Estimates, from a fitted model

Columns: ML-estimated formation enthalpy [eV per atom]; ML-estimated T_m [kelvin]; ML-estimated volume per atom [Å³]; ML-estimated total thermal conductivity [W/(m K)]; ML-estimated highest optical phonon frequency [cm⁻¹]
GeBi, 0.00, 579, 27, 13, 169
Nd-Co-Au compound NdCo4Au, -0.19, 1508, 15.3, 14, 281
potassium barium vanadium oxide K2BaV4O12, -2.6, 1106, 16.7, 1.5, 992
sodium cerium chloride NaCeCl4 [#174], -2.5, 942, 26, 1.1, 248
K2Y6Re2O17, -3.0, 1875, 13.4, 2.0, 849
Ca(GaBr4)2, -1.4, 518, 33, 0.63, 313
SbAlO3, -2.4, 1303, 13.9, 9, 790
BrCl3GePb, -1.0, 520, 28, 0.57, 293
TiCr3, -0.05, 1882, 13.2, 44, 375
YbAlCo2, -0.35, 1435, 14.8, 23, 323
GeIrNi2, -0.27, 1406, 12.3, 10, 248
ZnPtSeO6, -1.0, 1072, 10.9, 5.2, 746
MgFe2, 0.02, 1360, 14.2, 21, 329
P1.14As0.86, -0.03, 877, 21, 11, 424
Ru-Bi compound RuBi, 0.17, 1295, 21, 10, 199
Au-Hf-Ga compound Au2HfGa, -0.53, 1408, 17.1, 20, 141